Machine-learned estimates follow: all values approximate what the named method would give, and none is a calculation or measurement. Some random noise has been added.

Estimated segregation energy (negative when the best interface site is more stable than a site inside the semiconductor) for substitutional Ga at the buried interface of MgGa2-covered Si(111) (remark: an idealized interface) (ML-predicted r2SCAN): -0.9 eV.
ML-predicted r2SCAN best-site segregation energy (interface minus semiconductor interior) for an extra Cl atom between lattice sites at the interface of Si(001) with an overlayer of Pb (fcc) (remark: an idealized interface): -4.7 eV.
Density functional theory with ML-predicted r2SCAN puts the bulk-to-interface segregation energy for the NiSi/Ge(001) heterointerface hosting interstitial vanadium (remark: an idealized interface) at about -2.5 eV.
We report the ML-predicted r2SCAN segregation energy for one Sb atom in place of a host Si atom at the buried interface of ZrVSi-covered Si(110) (remark: an idealized interface) as -0.90 eV.
Turning to Al occupying one Si site where VCoSi meets Si(111) (remark: an idealized interface), the ML-predicted r2SCAN interface segregation energy (lowest-energy interface site minus semiconductor bulk site) amounts to -1.49 eV.
ML-predicted r2SCAN puts the segregation energy per dopant atom for the Hf interstitial at an interface site in the Zr5Ge3 (Mn5Si3 type)/Si(110) stack (remark: an idealized interface) at -1.6 eV.
Based on ML-predicted r2SCAN, the interfacial dopant segregation energy for Ni3Ge (Cu3Au type) on Si(110) with the Be_Si substitutional defect at the interface (remark: an idealized interface) is estimated at -1.6 eV.
The interface segregation energy obtained with ML-predicted r2SCAN for Bi at a site normally held by Si at the interface that Si(110) forms with TaV2 (relaxed from COD 1527465) (remark: an idealized interface) is -1.2 eV.
The ML-predicted r2SCAN functional places the bulk-to-interface transfer energy (dopant energy at the best interface site minus that in the semiconductor) for interstitial Mo at the junction of Ru (hcp) and Si(110) (remark: an idealized interface) at -3.4 eV.
Note that the ML-predicted r2SCAN segregation energy (dopant energy at the best interface site minus that inside the semiconductor) for an extra Nb atom between lattice sites in the interfacial region of YRh5/Si(110) (remark: an idealized interface) is -2.12 eV.
System: NbSi2 on SiGe(110) with an interstitial Cl atom at the interface (remark: an idealized interface); functional: ML-predicted r2SCAN; bulk-to-interface segregation energy: -3.8 eV.
At the ML-predicted r2SCAN level, the best-site segregation energy for W on Ge(110) with a single Sn atom replacing Ge at the interface (remark: an idealized interface) is 0.0 eV.
At the ML-predicted r2SCAN level, the segregation energy (final minus initial energy as the dopant leaves the semiconductor interior for the best interface site) for an interstitial Pt atom at an interface site in the ZrSi (FeB type)/Ge(111) stack (remark: an idealized interface) is -2.5 eV.
For a substitutional In atom at the buried interface of V3Ge-covered Si(001) (remark: an idealized interface), the ML-predicted r2SCAN segregation energy (best interface site versus semiconductor bulk, negative values favour pile-up) is -1.8 eV.
Here the bulk-to-interface transfer energy (dopant energy at the best interface site minus that in the semiconductor) for one O atom in an interstitial position where LaGe meets SiGe(110) (remark: an idealized interface) is given by ML-predicted r2SCAN as -3.8 eV.
With the ML-predicted r2SCAN functional, the segregation energy for a single Li interstitial at an interface site in the amorphous ScTaO4/Si(001) stack (remark: an idealized interface; a learned potential made the glass) works out to -2.1 eV.
Evaluating the dopant segregation energy (positive if the dopant prefers the semiconductor interior to every interface site) for the Y5Ge3/Ge(111) interface with one Pd atom in an interstitial position (remark: an idealized interface) with ML-predicted r2SCAN gives -2.4 eV.
